Rough figures, taken from calculations and perturbed at random

{"formula": "Hf0.5Zr0.5O2 in hafnia's polar orthorhombic form, with Hf and Zr in alternate (001) planes", "case": "complex of Sc in place of one Hf atom and a W_Hf substitution", "xc": "approximate HSE06", "remark": "some electrons of Sc_Hf–W_Hf(-5) may be the host's own; some electrons of W_Hf(-4) may be the host's own", "pair binding energy (Sc_Hf(-1) + W_Hf(-4) → Sc_Hf–W_Hf(-5)) [eV]": -0.54}
{"formula": "β-Ga2O3", "case": "N on O's site next to Ti on Ga's site", "xc": "approximate HSE06", "location of ε(+2/+1) above the valence band edge [eV]": 1.87}
{"formula": "litharge-type SnO", "case": "vacancy-assisted N on O sites (with V_O), q = -1", "xc": "approximate HSE06", "remark": "In r2SCAN, at the highest saddle, a mostly filled level lies 0.15 eV above the host's conduction edge, so with that method's gap the defect may not hold this charge there", "long-range migration barrier (within the (0 0 1) plane) [eV]": 1.5}
{"formula": "hafnon, HfSiO4", "case": "vacancy of Hf next to a vacancy of O", "xc": "approximate HSE06", "binding energy (positive if they attract) (v_Hf(-2) + v_O(+2) → v_Hf–v_O(0)) [eV]": 2.69}
{"formula": "cubic Y2O3", "sg": "Ia-3", "case": "Al in place of one Y atom next to a Ge atom occupying an Y site", "xc": "approximate HSE06", "remark": "the host may rearrange around Al_Y–Ge_Y(+3)", "binding energy (positive if they attract) (Fermi level at the host's own trapped hole's level) [eV]": 0.41}
{"formula": "monoclinic HfO2", "case": "Cu atom at an interstitial site", "xc": "approximate HSE06", "(+2/+1) level measured from the valence band maximum [eV]": 2.6}
{"formula": "3C-SiC", "case": "vacancy of C next to interstitial H", "xc": "approximate HSE06", "binding energy (positive if they attract) (between neutral defects) [eV]": 2.45}
{"formula": "α-Al2O3", "case": "complex of a single O vacancy and a single Si atom replacing Al at nearest-neighbour separation", "xc": "approximate HSE06", "remark": "Si_Al–v_O can rearrange into a lower defect", "defect-pair binding energy for Si_Al(+1) + v_O(+1) → Si_Al–v_O(+2) [eV]": -0.56}
{"formula": "wurtzite GaN", "sg": "P63mc", "case": "one Li atom in place of a host Ga atom and one C atom in place of a host Ga atom side by side", "xc": "approximate HSE06", "remark": "the host may rearrange around C_Ga–Li_Ga(+2)", "stabilization energy of the pair in C_Ga(+2) + Li_Ga(0) → C_Ga–Li_Ga(+2) [eV]": 1.34}
{"formula": "low quartz (SiO2)", "case": "nearest-neighbor pair of an extra, interstitial Na atom and substitutional B on the Si sublattice", "xc": "approximate HSE06", "ε(+1/0) referenced to the valence band edge [eV]": 1.48}
{"formula": "InP", "sg": "F-43m", "case": "In-site Mg with an adjacent In vacancy in the -4 charge state, zinc-blende", "xc": "approximate HSE06", "remark": "The guest and the vacancy have formal charges of one sign, so they may repel, and be kept together only by the definition; In r2SCAN a form with the empty site further from the guest, or the host further rearranged, lies up to 0.2 eV below the lowest compact form", "migration energy (in all three dimensions) [eV]": 1.37}
{"formula": "diamond cubic Si", "case": "nickel interstitial beside boron on the silicon site", "xc": "approximate HSE06", "binding energy for B_Si(-1) + Ni_i(0) + h⁺ → B_Si–Ni_i(0) [eV]": 0.41}